# Surrogate-model predictions (not first-principles results)

AgAs$_2$Rh$_3$Se$_6$ in No. 1 | ML-r2SCAN+rVV10 | plasma frequency ω$_p$ 0.86 eV
Co$_2$GaGeMn$_2$Sc$_2$Th in No. 123 | ML-r2SCAN | plasma frequency ω$_p$ 2.36 eV
RuScY$_2$ in No. 62 | ML-r2SCAN | plasma frequency ω$_p$ 1.74 eV
Al$_7$CuNi$_5$Pt in No. 216 | ML-r2SCAN | plasma frequency ω$_p$ 6.05 eV
Er$_2$Hg$_3$Na$_2$ in No. 139 | ML-r2SCAN+rVV10 | plasma frequency ω$_p$ 3.78 eV
Al$_2$Fe$_3$MnNi$_2$Y$_8$ in No. 156 | ML-r2SCAN | plasma frequency ω$_p$ 1.62 eV
AgGa$_4$La in No. 25 | ML-r2SCAN | plasma frequency ω$_p$ 3.91 eV
Ag$_9$Au$_{16}$Mg$_8$Ti$_2$Y$_{12}$ in No. 164 | ML-r2SCAN | plasma frequency ω$_p$ 2.68 eV
Ag$_{11}$O$_{24}$PbSe$_3$Te in No. 2 | ML-r2SCAN | plasma frequency ω$_p$ 0.74 eV
AlBCa$_3$GeSn in No. 38 | ML-r2SCAN | plasma frequency ω$_p$ 2.86 eV
Al$_5$Ba$_5$In in No. 187 | ML-r2SCAN | plasma frequency ω$_p$ 2.10 eV
CaLaNi4Si2 in P-6m2 | ML-r2SCAN | plasma frequency ω$_p$ 5.10 eV